Estimates, from a fitted model

# ML-estimated energy gap [electronvolts]; ML-estimated low-frequency dielectric constant; ML-estimated Debye temperature [kelvin]; ML-estimated heat of formation [eV/atom]
Ge3H9N = 4.8 5.8 233 0.02
Nd3Cr(ClO2)3 = 2.2 13 311 -3.0
K3Ga2.7In0.3Ge7S20 = 3.2 9 249 -0.79
orthorhombic Li2ZnSiSe4 (Pmn2_1) = 3.1 8 258 -1.0
Sr2S0.1Mn0.9AlO5 = 2.5 13 462 -3.0
BeSiSb2 = 1.2 12 335 -0.01
KTa3Te1.8W0.2O12 = 3.9 41 323 -2.4
Sr0.05Ca0.95O = 6.7 13 619 -3.3
Mn0.4Pr1.6GeO4 = 2.7 17 358 -2.9
KSnP = 1.1 11 257 -0.46
Mg4.81Sn0.19GaO7 = 5.3 10 718 -2.9
Cs2NaBiBr0.2I5.8 = 1.8 11 112 -1.1
NaAl0.12In2.88Se5 = 2.2 10 173 -0.79
tetragonal CeV0.9P0.1O4 (I4_1/amd) = 1.9 13 406 -3.2
AgLa0.05O7P2Sc0.95 = 4.7 9 443 -2.6
Cd4Ga2Te8Zn = 1.5 11 176 -0.48